Estimates for ideal, clean interfaces

body-centered cubic W (110)/RbLuSe2 (10-14) junction / ML-estimated r²SCAN+rVV10 (remark: this method failed a lab check: work of separation) / work of separation W_sep: 1.1 J m-2
Ni3N (11-21)/NbGa3 (101) junction / ML-estimated r²SCAN+rVV10 / work of separation W_sep: 3.6 J m-2
R3c BiAlO3(11-20) on F-43m InSb(110) / ML-estimated r²SCAN+rVV10 / work of separation W_sep: 0.8 J m-2
ZnGa2Se4 (100)/Cu2WS4 (001) junction / ML-estimated r²SCAN+rVV10 / work of separation W_sep: 0.2 J m-2
Sb (0001)/YMg (110) junction / ML-estimated r²SCAN+rVV10 / work of separation W_sep: 1.4 J m-2
BeO (11-20)/BaMg2Sb2 (10-11) junction / ML-estimated r²SCAN+rVV10 / work of separation W_sep: 0.4 J m-2
ScNi2 (100)/TiN (100) junction / ML-estimated r²SCAN+rVV10 / work of separation W_sep: 2.4 J m-2
Cr3C (010)/GeSe (100) junction / ML-estimated r²SCAN+rVV10 (remark: this method failed a lab check: work of separation) / work of separation W_sep: 3.1 J m-2
Co2MnGe (111)/WB2 (0001) junction / ML-estimated r²SCAN+rVV10 / work of separation W_sep: 5.2 J m-2
KDyS2 (10-14)/orthorhombic CsPbBr3 (010) junction / ML-estimated r²SCAN+rVV10 / work of separation W_sep: 0.6 J m-2
TbAs (100)/cubic LaAlO3 (110) junction / ML-estimated r²SCAN+rVV10 (remark: this method failed a lab check: work of separation) / work of separation W_sep: 0.9 J m-2
GaAs (110)/SnO (001) junction / ML-estimated r²SCAN+rVV10 / work of separation W_sep: 0.4 J m-2
Pnma Ir3Si4(100) on Fm-3m PaAs(100) / ML-estimated r²SCAN+rVV10 / work of separation W_sep: 2.2 J m-2
Pd (110)/Si (111) junction / ML-estimated r²SCAN+rVV10 (remark: this method failed a lab check: work of separation) / work of separation W_sep: 3.9 J m-2
Bi4Se3 (0001)/VB2 (10-11) junction / ML-estimated r²SCAN+rVV10 / work of separation W_sep: 0.8 J m-2
cubic TaN (100)/TmMg (110) junction / ML-estimated r²SCAN+rVV10 / work of separation W_sep: 2.8 J m-2
PrOCl (001)/LiC (011) junction / ML-estimated r²SCAN+rVV10 / work of separation W_sep: 0.2 J m-2
Fm-3m Li2O(111) on I4/mmm CaO2(001) / ML-estimated r²SCAN+rVV10 / work of separation W_sep: 0.4 J m-2
TiTc (110)/NbIr (110) junction / ML-estimated r²SCAN+rVV10 / work of separation W_sep: 5.2 J m-2
PtCoO2 (01-12)/VNi3 (101) junction / ML-estimated r²SCAN+rVV10 / work of separation W_sep: 4.1 J m-2
Ba2Nb5O9 (001)/MgAg (110) junction / ML-estimated r²SCAN+rVV10 / work of separation W_sep: 1.2 J m-2
Cu (100)/SiSe2 (110) junction / ML-estimated r²SCAN+rVV10 (remark: this method failed a lab check: work of separation) / work of separation W_sep: 0.6 J m-2
Fm-3m NbN(100) on I4/mcm RbN3(001) / ML-estimated r²SCAN+rVV10 (remark: this method failed a lab check: work of separation) / work of separation W_sep: 0.7 J m-2
Zr2Si (101)/ZrN (100) junction / ML-estimated r²SCAN+rVV10 / work of separation W_sep: 2.7 J m-2